These calculated values have been blurred a little, so none is exact

Ag migration by the interstitial mechanism in Ge (Fd-3m) (diamond-cubic, charge +1) was studied in approximate HSE, where its E_mig for 3D diffusion equals 0.23 eV.

The complex formed by a carbon atom occupying an oxygen lattice site and a strontium atom occupying a hafnium lattice site in hafnium dioxide (Pca2_1) was studied in approximate HSE, where its (+/0) CTL above the VBM equals 3.32 eV.

Within approximate r²SCAN, diffusion of interstitial aluminum in zinc-blende gallium antimonide (F-43m) (q=+1) is found to have an E_mig for 3D diffusion of 1.85 eV.

Within approximate HSE, La on Al's site next to Si on Al's site in alpha-Al2O3 (R-3c) is found to have a (3+/2+) CTL below the CBM of 7.99 eV.